Crystal	Symmetry	Theory	Electronic permittivity
CuScP2Se6	P-31c	ML-r²SCAN and r²SCAN+rVV10	8.0